formula, symmetry, theory, result
Y2Ba4Pt2Sb, P-3, ML-r2SCAN meta-GGA, electrical resistivity times electron MFP 51 ×10⁻¹⁶ Ω m²
Li2Au2TiSe4, C2/m, ML-HSE06 hybrid DFT, estimated E_g^dir (with SOC) 0.5 eV